{"compound": "CaMg8Hg3S12", "space_group": "P1", "system": "at 300 K", "method": "ML-r²SCAN+rVV10", "constant-volume heat capacity [MJ/(m³ K)]": 1.6}